Surrogate-model predictions

Within ML-r2SCAN+rVV10, β-BaCu₄S₃(010) with an orthorhombic HfSi(110) overlayer (remark: this method failed a lab check: work of separation) is found to have a work of separation of 1.29 J/m².
Within ML-r2SCAN+rVV10, F-43m LuNiSb(110) on P-43m Cu3TaTe4(110) is found to have a work of separation of 1.17 J/m².
Imm2 Cu2SnTe3(010) on Pm-3n V3Sb(110) was studied in ML-r2SCAN+rVV10, where its work of separation equals 3.5 J/m².
hexagonal Na₃P(0001) with a trigonal HfSe₂(0001) overlayer was studied in ML-r2SCAN+rVV10, where its work of separation equals 0.51 J/m².
Within ML-r2SCAN+rVV10, trigonal La₂O₃(0001) with a hexagonal PtSn(10-10) overlayer (remark: this method failed a lab check: work of separation) is found to have a work of separation of 0.69 J/m².
monoclinic HfSe₃(101) with an orthorhombic PtGe(001) overlayer was studied in ML-r2SCAN+rVV10 (remark: this method failed a lab check: work of separation), where its work of separation equals 0.99 J/m².
Within ML-r2SCAN+rVV10, rhombohedral Y₂C(10-14) with a CsCl-type SmRh(110) overlayer is found to have a work of separation of 2.19 J/m².
cubic K₂PtCl₆(110) with a cubic ZnSe(110) overlayer was studied in ML-r2SCAN+rVV10, where its work of separation equals 0.18 J/m².
Within ML-r2SCAN+rVV10, cubic TiCoSb(100) with a cubic LiCl(100) overlayer is found to have a work of separation of 0.55 J/m².
cubic HfW₂(110) with an orthorhombic Pd₃S(001) overlayer was studied in ML-r2SCAN+rVV10, where its work of separation equals 4.76 J/m².
hexagonal Nb₃Te₄(10-10) with a β-Ta₂N(10-10) overlayer was studied in ML-r2SCAN+rVV10, where its work of separation equals 2.83 J/m².
Within ML-r2SCAN+rVV10, hexagonal MoS₂(0001) with an orthorhombic RuAs₂(001) overlayer is found to have a work of separation of 0.85 J/m².